Machine-learning estimates, not calculations

1. zircon (ZrSiO4), In atom occupying a Zr site paired with W in place of one Zr atom: surrogate HSE06 binding energy (Fermi level at the valence band's top) -0.03 eV
2. SiGe, ordered as zinc blende (the real alloy is random), first-neighbour pair formed by O on the Ge sublattice and B substituting for Ge: ML-HSE06 neutral-state association energy 0.83 eV
3. polar orthorhombic HfO2, Hf vacancy adjacent to Lu substituting for Hf: estimated HSE06 binding energy (positive if they attract) (between neutral defects) 0.83 eV
4. cubic Y2O3, interstitial vanadium neighboring interstitial cobalt: estimated HSE06 complex binding energy (> 0 is attractive) for Co(i)^{2+} + vanadium(i)^{2+} → (Co(i)–vanadium(i))^{4+} -0.8 eV
5. α-Al2O3, extra Co atom between lattice sites next to an interstitial N atom: estimated HSE06 binding energy (positive if they attract) (Co_i(0) + N_i(-1) → Co_i–N_i(-1)) 0.73 eV
6. HfZrO4 in Pc, complex of C occupying one O site and B occupying one Zr site at nearest-neighbour separation, an ordered alloy: ML-predicted HSE06 complex binding energy, B_Zr(-1) + C_O(-2) → B_Zr–C_O(-3) 0.57 eV
7. tetragonal rutile SnO2, Ca_Sn-La_Sn pair: surrogate HSE06 binding energy (positive if they attract) (between neutral defects) 1.4 eV
8. monoclinic ZrO2, Si substituting for O as a nearest neighbour of the Cl-on-O substitution: ML-predicted HSE06 fixed-charge binding energy for Cl_O(+1) + Si_O(+6) → Cl_O–Si_O(+7) -0.2 eV
9. 4H-SiC, Zn at a site normally held by C as a nearest neighbour of the O_C substitutional defect: surrogate HSE06 pair binding energy (O_C(0) + Zn_C(-2) → O_C–Zn_C(-2)) 1.16 eV
10. cubic BAs in F-43m, single Cr interstitial next to one B atom in an interstitial position: ML-estimated HSE06 stabilization energy of the pair in B_i(0) + Cr_i(+1) → B_i–Cr_i(+1) 1.51 eV
11. cubic GaSb, W on Ga's site next to interstitial Li: surrogate HSE06 energy lowering upon pairing, W_Ga(+1) + Li_i(+1) → W_Ga–Li_i(+2) -0.11 eV
12. monoclinic Ga2O3, Fe on Ga's site next to Mo on Ga's site: ML-predicted HSE06 complex binding energy for total charge +2 0.09 eV
13. 2H-WSe2 in P63/mmc, Mo on the W site next to a Li interstitial: ML-predicted HSE06 energy released by the reaction Mo_W(0) + Li_i(+1) → Mo_W–Li_i(+1) -0.12 eV
14. bixbyite In2O3, Ca on In's site next to O on In's site: ML-predicted HSE06 binding energy (positive if they attract) (between neutral defects) 2.63 eV
15. cubic Sc2O3, complex of interstitial Co and the F_O substitutional defect at nearest-neighbour separation: ML-predicted HSE06 binding energy (attraction positive) for F_O(0) + Co_i(0) → F_O–Co_i(0) 0.7 eV
16. fluorite CaF2, Na on Ca's site next to S on F's site: ML-estimated HSE06 Fermi-level-dependent binding energy at mid-gap 0.31 eV
17. α-quartz SiO2, complex of substitutional scandium on the silicon sublattice and interstitial potassium: surrogate HSE06 binding energy (positive if they attract) (between neutral defects) 7.42 eV
18. wurtzite GaN in P63mc, Si replacing a Ga atom beside Ag on the Ga site: estimated HSE06 association energy for Ag_Ga(-2) + Si_Ga(+1) → Ag_Ga–Si_Ga(-1) 1.08 eV
19. crystalline InGaZnO4, with Ga and Zn ordered in rows, nearest-neighbor pair of a F_i interstitial and Lu on the Zn site: ML-HSE06 binding energy (positive if they attract) (between neutral defects) 2.98 eV
20. rutile TiO2, Ca atom occupying a Ti site next to F on the O site: ML-estimated HSE06 pair binding energy at total charge -1 0.25 eV
21. zinc-blende GaAs, nearest-neighbor pair of substitutional Sr on the Ga sublattice and a F atom occupying an As site: ML-HSE06 binding energy (positive if they attract) (Fermi level at the valence band's top) 1.88 eV
22. wurtzite AlN in P63mc, extra H atom between lattice sites next to the Fe-on-Al substitution: ML-estimated HSE06 binding energy (positive if they attract) (Fermi level at the valence band's top) -0.15 eV
23. bulk hexagonal BN, O at a site normally held by N with one As atom in place of a host N atom as its nearest neighbour: ML-estimated HSE06 binding energy (positive if they attract) (As_N(0) + O_N(+1) → As_N–O_N(+1)) 0.22 eV
24. zircon-type HfSiO4, B on the Si site next to Cl replacing an O atom: surrogate HSE06 binding energy (positive if they attract) (B_Si(-1) + Cl_O(+1) → B_Si–Cl_O(0)) 1.79 eV